Surrogate-model predictions

ML-r2SCAN+rVV10 gives Fm-3m PaAs(100) on R32 Ni3S2(10-11) an ideal work of separation (W<sub>sep</sub>) of 2.39 J m-2.
ML-r2SCAN+rVV10 predicts that NbP(001) grown on TiNiSn(110) (remark: this method failed a lab check: work of separation) has an ideal work of separation (W<sub>sep</sub>) of 3.81 J m-2.
ML-r2SCAN+rVV10 gives bcc W(111) grown on ZrIr<sub>3</sub>(110) an ideal work of separation (W<sub>sep</sub>) of 6.51 J m-2.
ML-r2SCAN+rVV10 predicts that Ni<sub>3</sub>Se<sub>2</sub>(01-12) grown on YB<sub>12</sub>(110) has an ideal work of separation (W<sub>sep</sub>) of 1.79 J m-2.